C$_8$H$_8$F$_4$Re$_2$N$_2$ (No. 14); ML-r2SCAN+rVV10; effective mass of holes: 11.7 m_0
CuRuSiP (Pmn21); ML-r2SCAN meta-GGA; estimated E$_g$: 0.00 eV
MoPt$_2$Si$_3$ on H-terminated diamond(110); ML-r2SCAN with HSE06 band edges (remark: this method failed a lab check); electron Schottky barrier: 4.91 eV
Pd(100)/Tm$_2$O$_2$S(0001) stack, fit 2; ML-r2SCAN+rVV10 (remark: this method failed a lab check); interface separation energy: 1.40 J/m2